Surrogate-model predictions

With ML-estimated r2SCAN+rVV10, we obtain for rhombohedral ZrCl2 (0001) on top of cubic KMgF3 (100) a W_sep of 0.22 J m-2. Calculations on I4/mcm Ta2Ni(110) on I-42d CuAlS2(101) with ML-estimated r2SCAN+rVV10 (remark: this method failed a lab check: work of separation) yield a W_sep of 2.83 J m-2.